Estimated by a model fitted to DFT

compound  symmetry  case  theory  remark  result
rutile SnO2  -  In_Sn-Cl_i complex  ML-HSE06  -  equilibrium binding energy at the valence band's top 0.58 eV
BN  F-43m  nearest-neighbour configuration of one Li atom in place of a host B atom and the Li_B substitutional defect  surrogate HSE06  -  binding energy (positive if they attract) (Li_B(-1) + Li_B(-1) → Li_B–Li_B(-2)) 0.43 eV
CaF2  Fm-3m  Au atom at an interstitial site [+1], fluorite-type  ML-predicted r2SCAN  -  rate-limiting migration barrier 1.02 eV
silicon  -  single Pd atom replacing Si in the first coordination shell of the Al_Si substitutional defect  surrogate HSE06  -  binding energy for Al_Si(-1) + Pd_Si(0) → Al_Si–Pd_Si(-1) 0.58 eV
rutile TiO2  P42/mnm  Ge_Ti-Zr_Ti complex  estimated HSE06  -  binding energy of the neutral pair -0.08 eV
SiC  F-43m  Mo migration by the vacancy mechanism, 3C, on C's site, paired with a vacancy of C, charge +3  ML-estimated r2SCAN  -  activation energy for migration 5.92 eV
bcc W  -  Ge_W-V_W pair  ML-r2SCAN  -  migration barrier 2.12 eV
wurtzite AlN  P63mc  single Te atom replacing N and Se substituting for N on neighbouring sites  surrogate HSE06  -  pair binding energy at total charge +2 -0.34 eV
wurtzite GaN  -  Te on N's site next to interstitial H  ML-estimated HSE06  -  binding energy with pair and constituents neutral 1.75 eV
α-Al2O3  -  Na at an interstitial site immediately neighbouring the Al vacancy  estimated HSE06  -  charge-neutral pair binding energy 8.74 eV
HfO2  P21/c  In migration by the interstitial mechanism, monoclinic, charge +3  ML-r2SCAN  -  migration barrier 2.34 eV
zinc-blende ZnTe  -  -2 state of Si_Zn with a neighbouring V_Zn  ML-predicted r2SCAN  -  energy barrier for diffusion (excluding formation) 1.69 eV
cubic GaAs  -  Cr at an interstitial site directly beside Y substituting for Ga  ML-estimated HSE06  -  binding energy (positive if they attract) (Y_Ga(0) + Cr_i(+2) → Y_Ga–Cr_i(+2)) 0.23 eV
2H-WSe2  P63/mmc  single F atom replacing Se and a vacancy left by a missing W atom side by side  ML-HSE06  shallow levels aren't counted  0/-1 level relative to the VBM 0.46 eV
BAs  -  vacancy-mediated Cd_B (V_B partner) carrying total charge +2, zinc-blende  estimated r2SCAN  -  rate-limiting migration barrier 3.49 eV
wurtzite ZnO  -  S on O's site next to Sn on Zn's site  surrogate HSE06  shallow levels aren't counted  CBM-referenced depth of ε(+1/0) 0.07 eV
monoclinic ZrO2  -  Te at an O site beside Cu in place of one Zr atom  estimated HSE06  -  energy released by the reaction Cu_Zr(-2) + Te_O(0) → Cu_Zr–Te_O(-2) 1.89 eV
α-SnO  P4/nmm  1NN complex of one Mo atom in place of a host Sn atom with the Cd_Sn substitutional defect  estimated HSE06  -  binding energy (positive if they attract) (Cd_Sn(-2) + Mo_Sn(+2) → Cd_Sn–Mo_Sn(0)) 1.16 eV
YF3  -  Co in interstitial configuration carrying total charge +2, orthorhombic  ML-estimated HSE06  -  kinetic barrier to long-range diffusion 1.8 eV
quartz-type GeO2  -  Cr interstitial immediately neighbouring the Y-on-Ge substitution  ML-predicted HSE06  -  binding energy of the complex formed via Y_Ge(0) + Cr_i(+2) → Y_Ge–Cr_i(+2) 1.14 eV
2H-WS2  P63/mmc  first-neighbour pair formed by K at an interstitial site and Si at a site normally held by W  ML-predicted HSE06  -  charge-conserving binding energy for Si_W(-2) + K_i(+1) → Si_W–K_i(-1) 1.25 eV
CuAu-type InGaAs2  -  Cl_i defect as a nearest neighbour of Li at a site normally held by In, an ordered alloy  ML-predicted HSE06  -  binding energy (positive if they attract) (Li_In(-1) + Cl_i(+1) → Li_In–Cl_i(0)) 1.31 eV
zinc-blende GaSb  -  Ag_Ga-Be_Ga complex  ML-HSE06  -  reaction energy gain for Ag_Ga(0) + Be_Ga(-1) → Ag_Ga–Be_Ga(-1) 0.04 eV
germanium  -  K on Ge's site next to interstitial F  ML-estimated HSE06  shallow levels aren't counted  E(+1/0) − E_VBM 0.01 eV